Neural-network predictions for materials that may not exist (not simulated directly):

ML-DFT-r2SCAN gives Y₂Al₂Tl₆Sb₃ (space group #189) an arithmetic mean of the phonon frequencies of 93 cm^-1.
ML-DFT-r2SCAN gives MnAl₂Cr₂S₆ (space group #12) an arithmetic mean of the phonon frequencies of 236 cm^-1.
ML-DFT-r2SCAN gives Cs₄Rb₈TaV₃Te₁₆ (space group #2) an arithmetic mean of the phonon frequencies of 92 cm^-1.
ML-DFT-r2SCAN predicts that calcium metatantalate (space group #12) has an arithmetic mean of the phonon frequencies of 373 cm^-1.
ML-r²SCAN+rVV10 predicts that Ba₃AsP (space group #14) has an arithmetic mean of the phonon frequencies of 104 cm^-1.
ML-DFT-r2SCAN gives SrSnGe₃ (space group #107) an arithmetic mean of the phonon frequencies of 115 cm^-1.
ML-r²SCAN+rVV10 gives K₂Pt₃O₄ (space group #69) an arithmetic mean of the phonon frequencies of 280 cm^-1.
ML-r²SCAN+rVV10 predicts that Mg₃In₆Te₁₂S (space group #1) has an arithmetic mean of the phonon frequencies of 123 cm^-1.
ML-r²SCAN+rVV10 predicts that CeZr₃S₈ (space group #166) has an arithmetic mean of the phonon frequencies of 205 cm^-1.
ML-DFT-r2SCAN gives B20-type manganese monogermanide an arithmetic mean of the phonon frequencies of 164 cm^-1.
ML-DFT-r2SCAN predicts that ZnPt₃(SO₄)₆ (space group #173) has an arithmetic mean of the phonon frequencies of 507 cm^-1.
ML-r²SCAN+rVV10 predicts that AsSI (space group C2/m) has an arithmetic mean of the phonon frequencies of 145 cm^-1.
ML-DFT-r2SCAN predicts that Cs₃Ti₅Al₃Pb₆O₂₂ (space group #33) has an arithmetic mean of the phonon frequencies of 328 cm^-1.
ML-DFT-r2SCAN predicts that Ga₂CO (space group #115) has an arithmetic mean of the phonon frequencies of 376 cm^-1.
ML-DFT-r2SCAN gives Sr₆TmSc(BO₃)₆ (space group #148) an arithmetic mean of the phonon frequencies of 470 cm^-1.
ML-DFT-r2SCAN gives BaAg₂HfS₄ (space group #23) an arithmetic mean of the phonon frequencies of 155 cm^-1.